{"formula": "Bi2STe2", "sg": "No. 62", "xc": "ML-HSE06", "predicted band gap Eg [eV]": 0.93}
{"formula": "Ca2GePbTe4", "sg": "No. 8", "xc": "ML-r2SCAN+rVV10", "mh* [m_0]": 0.39}